Estimates from a network trained on simulations (not simulated directly):

CuNiSi in Pnma was studied in ML-r2SCAN, where its ħω of the lowest plasmon equals 19.5 eV.
Ga<sub>5</sub>Zr in P-1 was studied in ML-r2SCAN, where its ħω of the lowest plasmon equals 14.7 eV.
Within ML-r2SCAN, ordered Hf<sub>0.5</sub>Ti<sub>0.5</sub>CuSe<sub>1.5</sub>S<sub>1.5</sub> in P3m1 is found to have a ħω of the lowest plasmon of 13.4 eV.
CaPd<sub>6</sub>Si<sub>6</sub> in Ibam was studied in ML-r2SCAN, where its ħω of the lowest plasmon equals 17.8 eV.
Within ML-r2SCAN, LaRh<sub>2</sub>Zn<sub>5</sub> in Immm is found to have a ħω of the lowest plasmon of 12.5 eV.
Within ML-r2SCAN, CuSi<sub>3</sub>Y<sub>2</sub> in P6/mmm is found to have a ħω of the lowest plasmon of 15.7 eV.
BaGa<sub>8</sub>In<sub>2</sub>Mg<sub>15</sub>Sc<sub>4</sub> in P4/mmm was studied in ML-r2SCAN, where its ħω of the lowest plasmon equals 12.3 eV.
MoRhSi<sub>2</sub> in P2<sub>1</sub> was studied in ML-r2SCAN, where its ħω of the lowest plasmon equals 22.5 eV.